Surrogate-model predictions

- monoclinic ZrTe3 (10-1) on top of α-Al (110): surrogate r2SCAN+rVV10 work of separation 1.1 J/m²